Machine-learning estimates, not calculations

{"compound": "Hf₃Ge (100) (P4₂/n)/ZrB₁₂ (100) (Fm3̄m) interface", "method": "estimated r²SCAN+rVV10", "work of interfacial separation [J m-2]": 5.31}
{"compound": "scheelite-structured CaMoO₄ (112)/CuPd (110) interface", "method": "estimated r²SCAN+rVV10", "remark": "this method failed a lab check: a work of adhesion's change between two substrates", "work of separation (WoS) [J m-2]": 0.78}